Machine-learning estimates, not calculations

* HfO2 (hafnium oxide) (space group Pca21), W_i migration, polar orthorhombic, net charge +4: surrogate r2SCAN migration barrier 2.82 eV